Q: What does ML-r²SCAN+rVV10 give for titanium carbide (100) [Fm-3m] with a BaNbO3(100) [Pm-3m] overlayer (remark: this method failed a lab check)?
A: The work of separation is 2.44 J m⁻².

Q: What does ML-r²SCAN+rVV10 give for gallium oxide (100) [C2/m] with a thorium mononitride (100) [Fm-3m] overlayer (remark: this method failed a lab check)?
A: The work of separation is 1.62 J m⁻².

Task: estimate the ML-r²SCAN+rVV10 result for germanium disulfide (001) [P2_1/c] with a Nb5Se4(110) [I4/m] overlayer (remark: this method failed a lab check).
Answer: work of separation 0.46 J m⁻²

Task: estimate the ML-r²SCAN+rVV10 result for copper indium sulfide (110) [I-42d] with a lanthanum monoselenide (100) [Fm-3m] overlayer (remark: this method failed a lab check).
Answer: work of separation 1.37 J m⁻²

Task: estimate the ML-r²SCAN+rVV10 result for Pm-3n V3Sn(110) on Cmme Pb2OClF(010) (remark: this method failed a lab check).
Answer: work of separation 1.65 J m⁻²

Task: estimate the ML-r²SCAN+rVV10 result for indium fluoride (0001) [R-3c] with a dicalcium germanide (100) [Pnma] overlayer (remark: this method failed a lab check).
Answer: work of separation 2.98 J m⁻²

Task: estimate the ML-r²SCAN+rVV10 result for R-3m NaTmS2(10-14) on I-4 BPO4(100) (remark: this method failed a lab check).
Answer: work of separation 0.31 J m⁻²

Task: estimate the ML-r²SCAN+rVV10 result for Cu2CdGeTe4(001) [I-42m] with a tantalum(110) [Im-3m] overlayer (remark: this method failed a lab check).
Answer: work of separation 2.58 J m⁻²

Q: What does ML-r²SCAN+rVV10 give for bismuth vanadate (010) [C2/c] with a FeAl3Si2(001) [Pbcn] overlayer (remark: this method failed a lab check)?
A: The work of separation is 2.28 J m⁻².

Q: What does ML-r²SCAN+rVV10 give for AgCu2PS4(110) [Pmn2_1] with a trinickel boride (001) [Pnma] overlayer (remark: this method failed a lab check)?
A: The work of separation is 2.00 J m⁻².

Q: What does ML-r²SCAN+rVV10 give for silicon(100) [Fd-3m] with an yttrium disilicide (10-10) [P6/mmm] overlayer (remark: this method failed a lab check)?
A: The work of separation is 1.99 J m⁻².

Task: estimate the ML-r²SCAN+rVV10 result for zinc gallium selenide (100) [I-4] with a potassium niobate (100) [Amm2] overlayer (remark: this method failed a lab check).
Answer: work of separation 0.22 J m⁻²

Q: What does ML-r²SCAN+rVV10 give for germanium(111) [Fd-3m] with a tin(IV) fluoride (001) [I4/mmm] overlayer (remark: this method failed a lab check)?
A: The work of separation is 0.72 J m⁻².

Q: What does ML-r²SCAN+rVV10 give for strontium hafnate (010) [Pnma] with a ruthenium dioxide (110) [P4_2/mnm] overlayer (remark: this method failed a lab check)?
A: The work of separation is 1.65 J m⁻².

Q: What does ML-r²SCAN+rVV10 give for molybdenum ditelluride (0001) [P6_3/mmc] with a cobalt aluminide (110) [Pm-3m] overlayer (remark: this method failed a lab check)?
A: The work of separation is 0.96 J m⁻².

Task: estimate the ML-r²SCAN+rVV10 result for AlInAs2(001) [P-4m2] [zincblende (100)] with a CaTi2O4(001) [Cmcm] overlayer (remark: this method failed a lab check).
Answer: work of separation 1.26 J m⁻²

Task: estimate the ML-r²SCAN+rVV10 result for P-3m1 La2O2Se(0001) on P63mc ZnO(0001)A (remark: this method failed a lab check).
Answer: work of separation 1.83 J m⁻²

Q: What does ML-r²SCAN+rVV10 give for aluminum arsenide (110) [F-43m] with a cadmium fluoride (110) [Fm-3m] overlayer (remark: this method failed a lab check)?
A: The work of separation is 1.93 J m⁻².

Task: estimate the ML-r²SCAN+rVV10 result for Pm-3m SrHg(100) on Im-3m Mo(110) (remark: this method failed a lab check).
Answer: work of separation 2.46 J m⁻²

Task: estimate the ML-r²SCAN+rVV10 result for cadmium telluride (110) [F-43m] with a titanium disulfide (0001) [P-3m1] overlayer (remark: this method failed a lab check).
Answer: work of separation 0.20 J m⁻²

Q: What does ML-r²SCAN+rVV10 give for zinc phosphide (001) [P4_2/nmc] with an iridium oxide (100) [P4_2/mnm] overlayer (remark: this method failed a lab check)?
A: The work of separation is 1.92 J m⁻².

Task: estimate the ML-r²SCAN+rVV10 result for CaIn2P2(10-10) [P6_3/mmc] with a carbon(0001) [P6_3/mmc] overlayer, lattice match 2 (remark: this method failed a lab check).
Answer: work of separation 0.24 J m⁻²

Q: What does ML-r²SCAN+rVV10 give for F-43m ZnTe(110) on Fm-3m BaTe(100) (remark: this method failed a lab check)?
A: The work of separation is 0.28 J m⁻².

Q: What does ML-r²SCAN+rVV10 give for OsAs2(010) [Pnnm] with a calcium fluoride (111) [Fm-3m] overlayer (remark: this method failed a lab check)?
A: The work of separation is 0.28 J m⁻².

Q: What does ML-r²SCAN+rVV10 give for calcium carbonate (0001) [R-3c] with a ScNiBi(100) [F-43m] overlayer (remark: this method failed a lab check)?
A: The work of separation is 0.94 J m⁻².

Q: What does ML-r²SCAN+rVV10 give for P4/nmm ZrSiS(001) on P63/mmc MoSe2(0001) (remark: this method failed a lab check)?
A: The work of separation is 0.32 J m⁻².

Task: estimate the ML-r²SCAN+rVV10 result for magnesium silicon nitride (100) [Pna2_1] with a sodium oxide (111) [Fm-3m] overlayer (remark: this method failed a lab check).
Answer: work of separation 1.23 J m⁻²

Q: What does ML-r²SCAN+rVV10 give for niobium pentoxide (111) [C2/c] with a strontium cyanamide (11-20) [R-3m] overlayer (remark: this method failed a lab check)?
A: The work of separation is 1.02 J m⁻².

Task: estimate the ML-r²SCAN+rVV10 result for calcium fluoride (111) [Fm-3m] with an iridium oxide (101) [P4_2/mnm] overlayer (remark: this method failed a lab check).
Answer: work of separation 1.25 J m⁻²

Task: estimate the ML-r²SCAN+rVV10 result for sodium yttrium sulfide (10-14) [R-3m] with a cadmium sulfide (111)A [F-43m] overlayer (remark: this method failed a lab check).
Answer: work of separation 0.77 J m⁻²

Q: What does ML-r²SCAN+rVV10 give for AuSn4(110) [Ccce] with a barium hexafluorotitanate (10-10) [R-3m] overlayer (remark: this method failed a lab check)?
A: The work of separation is 0.27 J m⁻².

Q: What does ML-r²SCAN+rVV10 give for zirconium carbide (100) [Fm-3m] with a magnesium fluoride (110) [P4_2/mnm] overlayer (remark: this method failed a lab check)?
A: The work of separation is 0.62 J m⁻².